Output of a DFT surrogate for materials that may not exist (not first-principles results):

[ML-HSE06] amorphous Sc50Sb26Al24 oxide (remark: a learned potential made the glass): estimated gap with tail states = 4.61 eV
[ML-HSE06] amorphous Si62Mg38 oxide (remark: a learned potential made the glass): estimated gap with tail states = 5.47 eV